These calculated values have been blurred a little, so none is exact.

Here the metastable (0/+) CTL below the CBM for the K-S pair (K$_\text{i}$–S$_\text{O}$) in α-quartz silica (remark: S_O–K_i(+1) is lower with its parts further apart; the host may rearrange around S_O–K_i(0)) is given by approximate HSE06 as about 0.55 eV.
For Ga on Cd's site next to a vacancy of Te in zinc-blende CdTe (F-43m), approximate HSE06 gives the metastable (+/2+) CTL below the CBM as about 1.11 eV.
[approximate HSE06] The metastable (4-/3-) CTL below the CBM for the Ti-N pair (Ti$_\text{Hf}$–N$_\text{O}$) in HfO$_{2}$ (hafnia) (Pca2$_{1}$) is 0.22 eV.
Going by approximate HSE06, the metastable (2-/-) CTL below the CBM for O on N's site in Si2N2O (Cmc21) should be -0.2 eV.
Note on the vacancy-Zr pair (Vac$_\text{La}$–Zr$_\text{La}$) in hexagonal lanthana (P$\bar{3}$m1): metastable (2-/-) CTL below the CBM with approximate HSE06 is 4.49 eV.
The metastable (2-/-) CTL below the CBM for the Y-Y pair (Y$_\text{Zr}$–Y$_\text{Hf}$) in ordered Hf$_{0.5}$Zr$_{0.5}$O$_{2}$ (Pc, ordered alloy phase), according to approximate HSE06, is about 5.9 eV.
The metastable (0/+) CTL below the CBM obtained with approximate HSE06 for the H-vacancy pair (H$_\text{i}$–Vac$_\text{Te}$) in ZnTe (zinc telluride) (F$\bar{4}$3m) (remark: v_Te–H_i can rearrange into a lower defect) is about 0.22 eV.
Going by approximate HSE06, the metastable (2-/-) CTL below the CBM for the vacancy-F pair (Vac$_\text{Al}$–F$_\text{O}$) in rhombohedral perovskite LAO should be about 4.34 eV.
The metastable (-/0) CTL below the CBM that approximate HSE06 assigns to the H-C pair (H$_\text{i}$–C$_\text{O}$) in bixbyite indium(III) oxide is about -0.36 eV.
For the metastable (6+/7+) CTL below the CBM for the S-F pair (S$_\text{O}$–F$_\text{O}$) in monoclinic hafnia (P2$_{1}$/c) (remark: F_O–S_O(+7) is lower with its parts further apart; F_O–S_O(+7) may not be converged; a level of F_O–S_O may be missing), the approximate HSE06 value is 4.25 eV.
Note that the approximate HSE06 metastable (2-/-) CTL below the CBM for the C-Al pair (C$_\text{O}$–Al$_\text{Si}$) in quartz (silica) (P3$_{2}$21) (remark: Al_Si–C_O(-1) is lower with its parts further apart) is about 2.01 eV.
Density functional theory with approximate HSE06 puts the metastable (-/0) CTL below the CBM for the vacancy-Hf pair (Vac$_\text{O}$–Hf$_\text{La}$) in hexagonal lanthana at 0.3 eV.
Note that the approximate HSE06 metastable (4-/3-) CTL below the CBM for the Li-B pair (Li$_\text{Be}$–B$_\text{Be}$) in wurtzite beryllium oxide (remark: some electrons of B_Be–Li_Be(-4) may be the host's own; B_Be–Li_Be(-4) may not be converged) is about 1.0 eV.
In the case of C on Al's site next to Zr on Al's site in α-Al2O3 (R-3c) (remark: C_Al–Zr_Al(-2) has rearranged away from the named sites; the host may rearrange around C_Al–Zr_Al(-2)), the metastable (2-/-) CTL below the CBM from approximate HSE06 is about 2.98 eV.
Within the approximate HSE06 approximation, the metastable (0/+) CTL below the CBM for the H-vacancy pair (H$_\text{i}$–Vac$_\text{N}$) in sinoite (disilicon dinitride oxide) (remark: v_N–H_i(0) can rearrange into a lower defect; v_N–H_i can rearrange into a lower defect) takes the value about 5.7 eV.
Within approximate HSE06, the metastable (-/0) CTL below the CBM for a titanium–oxygen divacancy (Vac$_\text{Ti}$–Vac$_\text{O}$) in antiferrodistortive STO (remark: sensitive to the host's soft mode; the perfect host can distort, which the reference lacks; the host may rearrange around v_O–v_Ti(0)) comes to about 1.6 eV.
